{"formula": "Sc₃TiMnP₅", "sg": "P4/nmm", "xc": "ML-r²SCAN+rVV10", "plasma frequency ωp [eV]": 3.14}
{"formula": "(110)-oriented SnHgH₆S₂I₂F₆ surface", "sg": "P2₁3", "xc": "ML-r²SCAN+rVV10", "ionisation energy [eV]": 7.19}
{"formula": "amorphous W54N28Si18 oxide", "xc": "ML-r²SCAN+rVV10", "remark": "a learned potential made the glass", "per-atom formation energy [eV atom⁻¹]": -2.18}
{"formula": "C₃H₁₀NO₅P", "sg": "P2₁/c", "xc": "ML-r²SCAN+rVV10", "electron effective mass [m_0]": 2.34}
{"formula": "1L WSe₂ with an a-Ti₀.₆Sc₀.₄O₁.₃₁N₀.₃₃ overlayer", "xc": "ML-r²SCAN with hybrid band edges", "remark": "a learned potential made the glass; this method failed a lab check", "electron barrier height [eV]": 0.27}
{"formula": "Ba2ScRu", "sg": "Pnma", "case": "(111) surface", "xc": "ML-r2SCAN", "work function [eV]": 2.22}
{"formula": "4H-SiC with an a-Tm₀.₈Y₀.₂O₁.₅ overlayer", "xc": "ML-r²SCAN with hybrid band edges", "remark": "a learned potential made the glass; this method failed a lab check; 4f levels left out", "electron barrier height [eV]": -0.06}
{"formula": "K₃Zr₉S₁₀", "sg": "P3m1", "xc": "ML-PBEsol", "bulk modulus B [GPa]": 93}